# Neural-network predictions for materials that may not exist (not simulated directly)

Ni15Co5B9Sb3 [Fmm2] by ML-r2SCAN → elastic anisotropy index Aᵁ 0.253
C8H6EuWO8 [P-1] by ML-r²SCAN+rVV10 → elastic anisotropy index Aᵁ 4.2
AlRhDy [Pnma] by ML-r2SCAN → elastic anisotropy index Aᵁ 0.85
GaInHf4C2 [Pmma] by ML-r2SCAN → elastic anisotropy index Aᵁ 0.083
AuPtNb [Cmcm] by ML-r2SCAN → elastic anisotropy index Aᵁ 0.70
CrNiO2 [C2/m] by ML-r²SCAN+U → elastic anisotropy index Aᵁ 1.01
CoTaH3 [Cmcm] by ML-r2SCAN → elastic anisotropy index Aᵁ 0.272
SbGeO4 [I41md] by ML-r²SCAN+U → elastic anisotropy index Aᵁ 1.38
HfNbCCo [P-6m2] by ML-r2SCAN → elastic anisotropy index Aᵁ 0.48
GaPtV [Cmmm] by ML-r2SCAN → elastic anisotropy index Aᵁ 2.9
CuYSc4 [C2/c] by ML-r2SCAN → elastic anisotropy index Aᵁ 0.39
YPOSe3 [P-1] by ML-r²SCAN+rVV10 → elastic anisotropy index Aᵁ 3.4
Sc2Mg [P-3m1] by ML-r2SCAN → elastic anisotropy index Aᵁ 1.94
PtPdCaSi2 [I-4m2] by ML-r2SCAN → elastic anisotropy index Aᵁ 0.73
Nd2(C2O4)3·6H2O [P-1] by ML-r²SCAN+rVV10 → elastic anisotropy index Aᵁ 3.6
Pd7Ti6 [R-3m] by ML-r2SCAN → elastic anisotropy index Aᵁ 0.48